C5H6Br2N2O2 (R-3c, no. 167) by ML-DFT-r2SCAN => bulk elastic modulus 12.3 GPa